Machine-learning estimates, not calculations

## Al2O3 in R-3c, interstitial W with charge +3, corundum
estimated r2SCAN results
rate-limiting migration barrier: 3.38 eV